# Properties predicted by machine learning for known or invented materials (not first-principles results)

| crystal | space group | theory | remark | highest zone-center phonon frequency [cm⁻¹] |
|---|---|---|---|---|
| Ag4AuIn | C2/m | ML-r2SCAN meta-GGA | without LO-TO splitting | 159 |
| ZrMg₃BaAs₄ | Cm | ML-r2SCAN meta-GGA | without LO-TO splitting | 334 |